Rough figures, taken from calculations and perturbed at random

{"compound": "hexagonal La₂O₃", "system": "diffusion of interstitial gold, 1- charge state", "method": "approximate HSE06", "remark": "In r2SCAN a form with the displaced host atom further from the guest, or the host further rearranged, lies up to 0.2 eV below the lowest compact form", "migration barrier in the (0 0 1) plane [eV]": 1.12}
{"compound": "rutile GeO₂", "space_group": "P4₂/mnm", "system": "(F_O–Vac_O) defect complex", "method": "approximate HSE06", "Eb for neutral pair from neutral constituents (> 0 is attractive) [eV]": 0.53}
{"compound": "3C-SiC", "system": "diffusion of interstitial fluorine, 1- charge state", "method": "approximate HSE06", "remark": "At the lowest form or the saddle a carrier is only weakly bound, and spreads over much of the supercell; At the highest saddle the closed shell isn't the lowest electronic state", "3D migration energy barrier Em [eV]": 3.37}
{"compound": "diamond cubic Si", "space_group": "Fd3̄m", "system": "(Sn_Si–Naᵢ) defect complex", "method": "approximate HSE06", "Eb for Fermi level in the middle of the gap (> 0 is attractive) [eV]": 0.16}
{"compound": "monoclinic HfO₂", "space_group": "P2₁/c", "system": "(Mg_Hf–Mg_Hf) defect complex", "method": "approximate HSE06", "remark": "the host may rearrange around Mg_Hf–Mg_Hf(0)", "Eb for (Mg_Hf-Mg_Hf) (q = 0) formed from Mg_Hf (q = 0) + Mg_Hf (q = 0) (> 0 is attractive) [eV]": 0.8}
{"compound": "ZrHfO₄", "space_group": "Pc", "system": "(Ga_Hf–Si_Hf) defect complex, ordered alloy", "method": "approximate HSE06", "(0/1−) charge transition level above the VBM [eV]": 1.04}
{"compound": "alpha-Al₂O₃", "space_group": "R3̄c", "system": "(F_O–N_O) defect complex", "method": "approximate HSE06", "remark": "F_O–N_O(+4) may not be converged; the host may rearrange around F_O–N_O(+4)", "Eb for (F_O-N_O) (q = +4) formed from F_O (q = +1) + N_O (q = +3) (> 0 is attractive) [eV]": -0.85}
{"compound": "wurtzite AlN", "system": "(C_N–Ge_Al) defect complex", "method": "approximate HSE06", "(1+/0) charge transition level above the VBM [eV]": 0.6}
{"compound": "molybdenite (MoS₂)", "space_group": "P6₃/mmc", "system": "(Cl_S–Nb_Mo) defect complex", "method": "approximate HSE06", "Eb for neutral pair from neutral constituents (> 0 is attractive) [eV]": 1.57}
{"compound": "sinoite (Si₂N₂O)", "system": "(N_O–Vac_O) defect complex", "method": "approximate HSE06", "Eb for (N_O-Vac_O) (q = 0) formed from N_O (q = 0) + Vac_O (q = 0) (> 0 is attractive) [eV]": 0.15}
{"compound": "monoclinic ZrO2", "space_group": "P21/c", "system": "Cl on O's site next to Ga on Zr's site", "method": "approximate HSE06", "Eb for neutral pair from neutral constituents (> 0 is attractive) [eV]": 5.67}
{"compound": "alpha-quartz SiO2", "space_group": "P3221", "system": "As on Si's site next to interstitial F", "method": "approximate HSE06", "remark": "the host may rearrange around As_Si–F_i(-2)", "(0/2−) charge transition level above the VBM [eV]": 6.14}
{"compound": "NiSi2", "space_group": "Fm-3m", "system": "Ge migration by the vacancy mechanism, fluorite-type, on Ni's site, paired with a vacancy of Ni", "method": "approximate r2SCAN", "remark": "In r2SCAN the search met a form with two or more host atoms on other elements' sites, 3.1 eV under the path's top", "3D migration energy barrier Em [eV]": 3.28}
{"compound": "rhombohedral perovskite AlLaO₃", "system": "(N_O–Hᵢ) defect complex", "method": "approximate HSE06", "remark": "the host may rearrange around N_O–H_i(+2)", "(2+/0) charge transition level above the VBM [eV]": 1.2}
{"compound": "beta-Si₃N₄", "system": "(Ti_Si–Vac_N) defect complex", "method": "approximate HSE06", "Eb for (Ti_Si-Vac_N) (q = 0) formed from Ti_Si (q = 0) + Vac_N (q = 0) (> 0 is attractive) [eV]": 2.07}
{"compound": "anatase TiO₂", "space_group": "I4₁/amd", "system": "(Mg_Ti–Y_Ti) defect complex", "method": "approximate HSE06", "(1−/3−) charge transition level above the VBM [eV]": 1.4}
{"compound": "hafnon (HfSiO₄)", "system": "(Vac_Hf–Vac_O) defect complex", "method": "approximate HSE06", "(2−/3−) charge transition level above the VBM [eV]": 4.67}
{"compound": "fcc Rh", "system": "rhodium-vacancy-assisted migration of rhodium-site rhenium", "method": "approximate r2SCAN", "3D migration energy barrier Em [eV]": 2.38}
{"compound": "bixbyite In₂O₃", "system": "(Ga_In–Oᵢ) defect complex", "method": "approximate HSE06", "remark": "Ga_In–O_i(-2) is lower with its parts further apart; at or just beyond a band edge in HSE06", "(0/2−) charge transition level above the VBM [eV]": 3.03}
{"compound": "wurtzite GaN", "system": "(B_Ga–Cd_Ga) defect complex", "method": "approximate HSE06", "Eb for (B_Ga-Cd_Ga) (q = -1) formed from B_Ga (q = 0) + Cd_Ga (q = -1) (> 0 is attractive) [eV]": -0.44}
{"compound": "C", "space_group": "Fd-3m", "system": "Al on C's site next to a vacancy of C", "method": "approximate HSE06", "(1+/0) charge transition level above the VBM [eV]": 0.6}
{"compound": "2H-WSe₂", "system": "(Cl_Se–P_Se) defect complex", "method": "approximate HSE06", "Eb for Fermi level at the conduction band minimum (> 0 is attractive) [eV]": 0.26}
{"compound": "zinc blende ZnSe", "system": "diffusion of interstitial molybdenum, 1+ charge state, unpaired electrons: 1", "method": "approximate r2SCAN", "remark": "The search reached its limit of time before it had tried every likely hop, so a lower path is likelier than usual; If the spin changes on the way, to 3 unpaired electrons, the barrier in r2SCAN could be as low as 0.98 eV; If the spin changes on the way, to 5 unpaired electrons, the barrier in r2SCAN could be as low as 0.67 eV", "3D migration energy barrier Em [eV]": 1.79}
{"compound": "CaF₂", "space_group": "Fm3̄m", "system": "(Vac_Ca–Fᵢ) defect complex", "method": "approximate HSE06", "remark": "the host may rearrange around v_Ca–F_i(+2); the host may rearrange around v_Ca(+1); a lower state of v_Ca(+1) may be missing; the host may rearrange around F_i(+1)", "Eb for (Vac_Ca-Fᵢ) (q = +2) formed from Vac_Ca (q = +1) + Fᵢ (q = +1) (> 0 is attractive) [eV]": 1.02}